Estimated by a model fitted to DFT

cubic VTc (100)/cubic LiF (100) stack
functional: ML-estimated r²SCAN+rVV10
remark: this method failed a lab check: work of separation
W_sep: 0.45 J/m^2

tetragonal Pd4Se (001)/hexagonal Ta2AlC (0001) stack
functional: ML-estimated r²SCAN+rVV10
W_sep: 5.16 J/m^2

cubic SrPd2 (110)/cubic YIr2 (110) stack
functional: ML-estimated r²SCAN+rVV10
W_sep: 3.73 J/m^2

tetragonal IrO2 (101)/monoclinic Te2O5 (10-1) stack
functional: ML-estimated r²SCAN+rVV10
remark: this method failed a lab check: work of separation
W_sep: 2.19 J/m^2

cubic ScNi2 (100)/cubic MgO (100) stack
functional: ML-estimated r²SCAN+rVV10
remark: this method failed a lab check: work of separation
W_sep: 1.09 J/m^2

orthorhombic Rb2S3 (110)/orthorhombic Cu2ZnSiS4 (010) stack
functional: ML-estimated r²SCAN+rVV10
W_sep: 0.47 J/m^2

Pb (001) deposited on CrB-type YSi (010)
functional: ML-estimated r²SCAN+rVV10
remark: this method has passed no lab check, and failed one on pairs that react
W_sep: 1.3 J/m^2

hexagonal Cd (0001)/cubic BeS (111)B stack
functional: ML-estimated r²SCAN+rVV10
remark: this method failed a lab check: work of separation
W_sep: 0.63 J/m^2

trigonal PtSe2 (0001)/cubic BP (111)A stack
functional: ML-estimated r²SCAN+rVV10
remark: this method failed a lab check: work of separation
W_sep: 0.87 J/m^2

cubic Pt (110)/rhombohedral Ni3Se2 (01-12) stack
functional: ML-estimated r²SCAN+rVV10
W_sep: 2.49 J/m^2

hexagonal CuS (0001)/tetragonal Sn (100) stack
functional: ML-estimated r²SCAN+rVV10
W_sep: 1.07 J/m^2

cubic PdCu3 (100)/hexagonal YGa2 (11-20) stack
functional: ML-estimated r²SCAN+rVV10
W_sep: 3.21 J/m^2

tetragonal MnPt (101)/hexagonal Nb2GaC (0001) stack
functional: ML-estimated r²SCAN+rVV10
W_sep: 4.51 J/m^2

W (100) [Pm-3n]/rhombohedral BaGeF6 (10-10) stack
functional: ML-estimated r²SCAN+rVV10
remark: this method failed a lab check: work of separation
W_sep: 0.91 J/m^2

cubic Cu (110)/rhombohedral RhF3 (10-14) stack
functional: ML-estimated r²SCAN+rVV10
remark: this method failed a lab check: work of separation
W_sep: 2.51 J/m^2

cubic LiZn (100)/cubic Nb (100) stack
functional: ML-estimated r²SCAN+rVV10
W_sep: 2.42 J/m^2

Fm-3m Rh2P(111) on Pm-3m TbZn(111)
functional: ML-estimated r²SCAN+rVV10
W_sep: 3.23 J/m^2

monoclinic InTaO4 (010)/tetragonal PtS (101) stack
functional: ML-estimated r²SCAN+rVV10
W_sep: 0.7 J/m^2

orthorhombic YSi (010)/rhombohedral Pt2Te3 (0001) stack
functional: ML-estimated r²SCAN+rVV10
W_sep: 1.33 J/m^2

hexagonal NiSb (0001)/cubic TiRu (110) stack
functional: ML-estimated r²SCAN+rVV10
W_sep: 3.98 J/m^2

tetragonal MnIr (112)/tetragonal MnPd (101) stack
functional: ML-estimated r²SCAN+rVV10
W_sep: 4.35 J/m^2

I4/mcm Fe2B(101) on Fm-3m Cu(100)
functional: ML-estimated r²SCAN+rVV10
W_sep: 3.36 J/m^2

hexagonal Pd2Ge (10-10)/orthorhombic RuB2 (100) stack
functional: ML-estimated r²SCAN+rVV10
W_sep: 3.21 J/m^2

I4/mmm XeF2(101) on R-3 ZnSnF6(01-12)
functional: ML-estimated r²SCAN+rVV10
W_sep: 0.28 J/m^2

hexagonal Sr (0001)/tetragonal WB (001) stack
functional: ML-estimated r²SCAN+rVV10
W_sep: 2.24 J/m^2

monoclinic V2O5 (001)/orthorhombic ZnGeN2 (100) stack
functional: ML-estimated r²SCAN+rVV10
W_sep: 0.74 J/m^2

orthorhombic BaSi2O5 (100)/tetragonal CdAs2 (100) stack
functional: ML-estimated r²SCAN+rVV10
W_sep: 0.88 J/m^2

Cu(111) on InTaO4(−111) (wolframite structure)
functional: ML-estimated r²SCAN+rVV10
remark: this method failed a lab check: a work of adhesion's change between two substrates
W_sep: 1.11 J/m^2

cubic InSb (100)/orthorhombic Ca2Ge (100) stack
functional: ML-estimated r²SCAN+rVV10
W_sep: 1.36 J/m^2

C2/m Ga2O3(100) on Cmcm InI(010)
functional: ML-estimated r²SCAN+rVV10
W_sep: 0.39 J/m^2

cubic HfN (100)/tetragonal Nb5Se4 (110) stack
functional: ML-estimated r²SCAN+rVV10
W_sep: 1.55 J/m^2

Fm-3m Ir(110) on R-3c AlF3(10-14)
functional: ML-estimated r²SCAN+rVV10
remark: this method failed a lab check: work of separation
W_sep: 0.75 J/m^2